Within ML-r2SCAN, RbHSO<sub>4</sub> (space group P2<sub>1</sub>/c, No. 14) is found to have an estimated smallest direct band-gap energy E<sub>g</sub>,dir of 6.32 eV. Within ML-HSE06, Li<sub>4</sub>LuSbO<sub>6</sub> (space group C2, No. 5) is found to have an estimated smallest direct band-gap energy E<sub>g</sub>,dir of 5.38 eV. Li<sub>3</sub>Sr<sub>2</sub>I<sub>7</sub> (space group I4/mmm, No. 139) was studied in ML-r2SCAN, where its estimated smallest direct band-gap energy E<sub>g</sub>,dir equals 4.20 eV. Within ML-GW (G0W0@r2SCAN), La<sub>2</sub>O<sub>3</sub> (space group Pnma, No. 62) is found to have an estimated smallest direct band-gap energy E<sub>g</sub>,dir of 4.91 eV. MgV<sub>4</sub>O<sub>11</sub> (space group C2/m, No. 12) was studied in ML-HSE06, where its estimated smallest direct band-gap energy E<sub>g</sub>,dir equals 3.49 eV. K<sub>5</sub>Gd<sub>3</sub>Y<sub>2</sub>Cu<sub>10</sub>F<sub>40</sub> (space group I422, No. 97) was studied in ML-r2SCAN+U, where its estimated smallest direct band-gap energy E<sub>g</sub>,dir equals 2.69 eV. Within ML-r2SCAN, TbGeO<sub>3</sub>F (space group P2<sub>1</sub>/c, No. 14) (remark: 4f levels left out) is found to have an estimated smallest direct band-gap energy E<sub>g</sub>,dir of 4.83 eV. Gd<sub>3</sub>TcO<sub>7</sub> (space group Cmcm, No. 63) was studied in ML-r2SCAN, where its estimated smallest direct band-gap energy E<sub>g</sub>,dir equals 0.41 eV. Within ML-HSE06, Na<sub>2</sub>Pb<sub>3</sub>Cl<sub>8</sub> (space group R3, No. 146) is found to have an estimated smallest direct band-gap energy E<sub>g</sub>,dir of 4.63 eV. Mg<sub>2</sub>YSnN<sub>3</sub> (space group C2/m, No. 12) was studied in ML-r2SCAN, where its estimated smallest direct band-gap energy E<sub>g</sub>,dir equals 1.51 eV. Within ML-r2SCAN+rVV10, Sr<sub>2</sub>Sb<sub>2</sub>O<sub>7</sub> (space group Fd-3m, No. 227) is found to have an estimated smallest direct band-gap energy E<sub>g</sub>,dir of 0.64 eV. Within ML-r2SCAN+rVV10, Pb2SnGeTe4 (space group Cm) is found to have an estimated smallest direct band-gap energy E<sub>g</sub>,dir of 0.54 eV. Within ML-HSE06, CsIrO<sub>4</sub> (space group C2/c, No. 15) is found to have an estimated smallest direct band-gap energy E<sub>g</sub>,dir of 2.00 eV. Within ML-HSE06, AgInO(AsO<sub>4</sub>) (space group P2<sub>1</sub>/c, No. 14) is found to have an estimated smallest direct band-gap energy E<sub>g</sub>,dir of 2.10 eV. Within ML-r2SCAN, Cu3Mo2O9 (space group P-1) is found to have an estimated smallest direct band-gap energy E<sub>g</sub>,dir of 1.21 eV. Within ML-HSE06, GaAlIrO6 (space group P-31c) is found to have an estimated smallest direct band-gap energy E<sub>g</sub>,dir of 1.47 eV.